Estimates, from a fitted model

Specification: ML-estimated refractive index of Mg3Ga2Si3O12, 1.75
At 300 K, AgAlSe1.98S0.02 (I-42d, No. 122) has an ML-estimated heat conductivity of 0.497 W/(m K).
This thesis concerns TiPIr, which has an ML-estimated longitudinal acoustic velocity of 6.0 km/s.
Room-temperature ML-estimated ΔH_f of In4(As2Se6)3: -0.30 eV atom⁻¹
Note that the room-temperature ML-estimated formation enthalpy of HoAgF4 is -3.26 eV/atom.
The ML-estimated θ_D of LuCrSi is usually quoted as 323 kelvin.
As discussed, the ML-estimated Debye temperature of Ce0.96La0.04B6 is 707 K.
So the ML-estimated band-gap energy of Na0.2Li1.8TeCl4I2 is 1.89 electronvolts.
Ca3Y(BO3)3 [R-3, No. 148]; ML-estimated lattice constant a; 10.1 Å
Yes — the room-temperature ML-estimated forbidden gap of Sn0.85Ge0.15PbS3 is 1.2 electron volts.
At ambient conditions the ML-estimated thermal conductivity λ of Ag2MgSnS4 is 1.1 W/m·K.
OK so CdHfNi2Sb2 has an ML-estimated shear wave velocity of 2.32 km s⁻¹.
We take the ML-estimated formation enthalpy of Ba5Al6O14 to be -3.39 eV/atom.
Yes — the room-temperature ML-estimated thermal conductivity of As0.95Bi0.05PO4 is 0.0247 W/(cm K).
Caption: SrIrGe3 unit cell. ML-estimated Debye temperature: 278 K.
"Bi0.97Sb0.03Te","ML-estimated linear expansion coefficient","17.7 ppm/K"